Read every value below as a machine-learned estimate of what the stated method would give, not as a calculation or measurement. Some random noise has been added.

In ML-HSE06 hybrid DFT, the binding energy of the complex (neutral defects, isolated defects minus complex) associated with N on Sb's site next to interstitial Ag in zinc-blende GaSb (F-43m) is 0.7 eV.
The short answer is that the ML-HSE06 hybrid DFT binding energy E$_b$ for neutral defects (energy released on pairing) for a vacancy of Zn next to Cd on Zn's site in wurtzite ZnO (P63mc) is 0.5 eV.
Note that the ML-HSE06 hybrid DFT association energy for neutral defects (positive means attraction) for a Si-site vacancy adjacent to Zn on the Si site (V_{Si}–Zn_{Si}) in β-Si3N4 is 3.5 eV.
With ML-HSE06 hybrid DFT, the complex binding energy (isolated defects minus complex) for neutral defects for the Mn_Sn-S_i associate in cassiterite (SnO2) is about 1.84 eV.
The predicted complex binding energy (neutral defects, energy cost of separating the pair) for Li on Zn's site next to Re on Ga's site in InGaZnO4 (P2/m, an ordered alloy), using ML-HSE06 hybrid DFT, is about 1.8 eV.
In the case of the (Fe_i + Zn_i) complex in hexagonal lanthana, the pair binding energy (positive = bound) for neutral defects from ML-HSE06 hybrid DFT is 1.5 eV.
In the ML-HSE06 hybrid DFT description of an extra chlorine atom on the monolayer and the S_Se substitutional defect in adjacent positions in the ML MoSe2 lattice, the binding energy (energy released when two neutral defects form a neutral pair) is 0.5 eV.
If ML-HSE06 hybrid DFT is used for a complex of Cl on the C site and O on the C site in zinc-blende SiC, the resulting binding energy (positive if they attract) (between neutral defects) is 1.1 eV.
For a nearest-neighbor Ca_Al–Al_i pair in B3 aluminium arsenide, ML-HSE06 hybrid DFT gives the binding energy (> 0 is attractive) for neutral pair from neutral constituents as 2.3 eV.
Question: For a defect pair in ML MoS2 with lanthanum at a site normally held by Mo next to fluorine at a site normally held by S, what is the pairing energy (isolated neutral defects minus neutral pair, positive if bound) in ML-HSE06 hybrid DFT? Answer: 2.66 eV.
What does ML-HSE06 hybrid DFT give for the binding energy of the complex for neutral pair from neutral constituents (positive = bound) of a substitutional Si impurity at the As site neighboring a Cu interstitial defect (Si_As–Cuᵢ) in cubic boron arsenide? about 2.0 eV.
Turning to the nitrogen-ruthenium pair (NO–RuBe) in wurtzite beryllium oxide (No. 186), the ML-HSE06 hybrid DFT binding energy Eb (energy cost of separating the pair) for neutral defects amounts to 7.37 eV.
